Task: estimate the ML-r²SCAN with hybrid band edges result for the amorphous Dy₀.₈Sn₀.₂O₁.₆/GaN insulator-semiconductor interface (remark: a learned potential made the glass; this method failed a lab check; 4f levels left out).
Answer: conduction band offset (barrier for electrons) 0.56 eV

Q: What does ML-r²SCAN with hybrid band edges give for the amorphous Be₀.₉Er₀.₁O₁.₀₅/4H-SiC insulator-semiconductor interface (remark: a learned potential made the glass; this method failed a lab check; 4f levels left out)?
A: The conduction band offset (barrier for electrons) is 1.72 eV.